ML-r2SCAN predicts that an YZn/AlGaN2(000-1) stack has a γ_int of 0.03 J/m^2. ML-r2SCAN predicts that a gold/cadmium selenide (0001) stack has a γ_int of 0.62 J/m^2. ML-r2SCAN gives HfRh on Si(001) a γ_int of 0.14 J/m^2. ML-r2SCAN gives Hf3Si2 on H-terminated diamond(110) a γ_int of 1.18 J/m^2. ML-r2SCAN predicts that a NiZn/InAlAs2(110) stack has a γ_int of 0.92 J/m^2. ML-r2SCAN predicts that a rhodium silicide/beryllium telluride (110) stack has a γ_int of 1.51 J/m^2. ML-r2SCAN predicts that a ScSn2/AlGaN2(000-1) stack has a γ_int of 0.41 J/m^2. ML-r2SCAN gives a PtZn/gallium phosphide (001) stack a γ_int of 0.89 J/m^2. ML-r2SCAN predicts that TiGe2 on AlN(10-10) has a γ_int of 1.93 J/m^2. ML-r2SCAN predicts that a titanium aluminum carbide 312/diamond(110) stack has a γ_int of 0.96 J/m^2. ML-r2SCAN predicts that a chromium monosilicide/aluminum nitride (000-1) stack has a γ_int of 2.65 J/m^2. ML-r2SCAN gives Ir on CdZnTe2(110) a γ_int of 1.45 J/m^2.